K$_{5}$Rb$_{6}$Pa$_{3}$Te$_{12}$S$_{12}$ (P2$_{1}$/c, monoclinic) (T = 300 K) was studied in ML-r2SCAN+rVV10, where its constant-volume heat capacity equals 1.16 MJ/(m³ K). SrCo(SO$_{4}$)$_{2}$ (P$\bar{1}$, triclinic) (T = 300 K) was studied in ML-r2SCAN, where its constant-volume heat capacity equals 2.24 MJ/(m³ K). Ga$_{2}$(Se$_{2}$O$_{5}$)(SeO$_{3}$)$_{2}$ (Pc, monoclinic) (T = 300 K) was studied in ML-r2SCAN, where its constant-volume heat capacity equals 2.25 MJ/(m³ K). Within ML-r2SCAN+U, TiCu3HgO4 (C2/c) (at 300 K) is found to have a constant-volume heat capacity of 2.45 MJ/(m³ K). ScSiF$_{7}$ (Imma, orthorhombic) (T = 300 K) was studied in ML-r2SCAN+U, where its constant-volume heat capacity equals 2.45 MJ/(m³ K). Within ML-r2SCAN+U, Li4Mn4As3PO16F4 (P-1) (at 300 K) is found to have a constant-volume heat capacity of 2.67 MJ/(m³ K). zinc chromate(VI) (P2/c, monoclinic) (T = 300 K) was studied in ML-r2SCAN, where its constant-volume heat capacity equals 3.12 MJ/(m³ K). Within ML-r2SCAN, Cu$_{2}$GaYSe$_{2}$S$_{2}$ (C2, monoclinic) (T = 300 K) is found to have a constant-volume heat capacity of 1.83 MJ/(m³ K). Within ML-r2SCAN+rVV10, HgSn$_{3}$S$_{4}$ (P$\bar{4}$3m, cubic) (T = 300 K) is found to have a constant-volume heat capacity of 1.39 MJ/(m³ K). Within ML-r2SCAN, Cu$_{3}$WO$_{6}$ (Pa$\bar{3}$, cubic) (T = 300 K) is found to have a constant-volume heat capacity of 2.84 MJ/(m³ K). Tl$_{2}$B$_{12}$Cl$_{12}$ (C2/c, monoclinic) (T = 300 K) was studied in ML-r2SCAN, where its constant-volume heat capacity equals 1.31 MJ/(m³ K). Ca2Sc2B3SO9 (P-1) (at 300 K) was studied in ML-r2SCAN, where its constant-volume heat capacity equals 2.33 MJ/(m³ K). HfZrMn$_{3}$Si$_{3}$O$_{12}$ (P1, triclinic) (T = 300 K) was studied in ML-r2SCAN, where its constant-volume heat capacity equals 2.50 MJ/(m³ K). Within ML-r2SCAN, MgCd$_{2}$S$_{3}$ (Imm2, orthorhombic) (T = 300 K) is found to have a constant-volume heat capacity of 1.54 MJ/(m³ K). RbK3Cu2P2 (Pm, #6) (temperature: 300 K) was studied in ML-r2SCAN+rVV10, where its constant-volume heat capacity equals 1.52 MJ/(m³ K). Within ML-r2SCAN, Cu2As2SnS6 (C2/m) (at 300 K) is found to have a constant-volume heat capacity of 1.84 MJ/(m³ K).